Estimates for ideal, clean interfaces

Compound & Method & Remark & Work of separation [J/m²] \\
\hline
Pm-3m Sc3InN(100) on P-3m1 ZrSe2(0001) & surrogate r²SCAN+rVV10 & this method failed a lab check: work of separation & 1.49 \\
Zr₅Si₃(0001)/Co₂MnGa(111) & surrogate r²SCAN+rVV10 & - & 4.33 \\
TaGe₂(0001)/TiAl(101) & surrogate r²SCAN+rVV10 & - & 3.96 \\
I4/mcm Cr5B3(001) on P4/nmm LaCuOS(001) & surrogate r²SCAN+rVV10 & this method failed a lab check: work of separation & 3.51 \\
TaN(101̄0) (P6̄m2)/CsGeI₃(112̄0) & surrogate r²SCAN+rVV10 & this method failed a lab check: work of separation & 0.26 \\
CrSBr(001)/Bi₂O₂Se(103) & surrogate r²SCAN+rVV10 & - & 0.24 \\
CoSi₂(110)/ZrRu(110) & surrogate r²SCAN+rVV10 & - & 4.06 \\
Al(111)/CaAg(010) & surrogate r²SCAN+rVV10 & - & 1.49 \\
YPd₃(100)/HfC(100) & surrogate r²SCAN+rVV10 & - & 2.79 \\
Sr₂Ru₃O₁₀(101̄)/Rh₂P(100) & surrogate r²SCAN+rVV10 & - & 2.86 \\
MoB₂(011̄2)/YSi(010) & surrogate r²SCAN+rVV10 & - & 2.51 \\
Mo₂GaC(0001)/Cr₂O₃(011̄2) & surrogate r²SCAN+rVV10 & this method failed a lab check: work of separation & 2.94 \\
TaC(100)/NaTmS₂(101̄4) & surrogate r²SCAN+rVV10 & this method failed a lab check: work of separation & 0.81 \\
Re(0001)/Zr₃O(0001) & surrogate r²SCAN+rVV10 & - & 5.03 \\
Cmc21 Ca3Ti2O7(100) on C2/c BiO2(100) & surrogate r²SCAN+rVV10 & - & 0.84 \\
AlInAs₂(100) [zincblende (110)]/tetragonal HfO₂(100) & surrogate r²SCAN+rVV10 & - & 1.09 \\
Ti₅Si₄(001)/W₅Si₃(100) & surrogate r²SCAN+rVV10 & - & 3.56 \\
tetragonal YSi₂(103)/cubic TaN(100) & surrogate r²SCAN+rVV10 & - & 1.76 \\
Rh(110)/YCu₅(112̄1) & surrogate r²SCAN+rVV10 & - & 3.98 \\
Ni₃Se₂(101̄1)/MgMoN₂(101̄2) & surrogate r²SCAN+rVV10 & this method failed a lab check: work of separation & 1.05 \\
Pmc21 AlGaN2(110) [wurtzite (10-10)] on Pnma BaCO3(001) & surrogate r²SCAN+rVV10 & - & 1.3 \\
AgMg(110) deposited on Ca-terminated CaSnO₃(010) (orthorhombic perovskite type) & surrogate r²SCAN+rVV10 & this method failed a lab check: a work of adhesion's change between two substrates & 1.08 \\
Fm-3m Na2O(111) on F-43m BP(111)B & surrogate r²SCAN+rVV10 & - & 1.44 \\
Ta₂B(101)/AlB2-type YSi₂(101̄0) & surrogate r²SCAN+rVV10 & - & 4.05 \\